# Output of a DFT surrogate for known or invented materials

Task: estimate the ML-DD-RSH-CAM result for Cl replacing Se in Pr2ZrSe5 (Pnma) (remark: further charges may be stable; 4f levels left out).
Answer: transition level above valence band (0/-1) 1.7 eV